Compound; Symmetry; Case; Functional; Remark; Result
Sc2SiSe; R-3m, #166; (11-23) face; ML-RPBE; -; DFT (RPBE) adsorption energy for N* -0.7 eV
YGa/CdTe(001); -; -; ML-r2SCAN meta-GGA; -; γ_int -0.6 J m⁻²
amorphous Ge33Sn23Te27Se17; -; -; ML-r²SCAN+rVV10; a learned potential made the glass; elastic modulus 31 GPa
SnHfF6; P2/c, #13; tin self-interstitial; ML-DD-RSH-CAM; further charges may be stable; (−/0) charge transition level above the VBM 4.9 eV